Predictions of a model fitted to DFT for known or invented materials (not simulated directly)

lithium gallium disulfide (LiGaS2) (space group No. 122) by ML-DFT-r2SCAN -> effective mass of electrons along the crystallographic c axis 0.43 m_e